Task: estimate the ML-r2SCAN+U result for the (110) surface of Tl2CoF4 [P4122].
Answer: ionization potential (IP) 5.43 eV

Q: What does ML-r2SCAN+rVV10 give for Sn0.67In0.3Zn0.03O1.82 glass (remark: a learned potential made the glass)?
A: The mass per unit volume is 6.66 g/cm^3.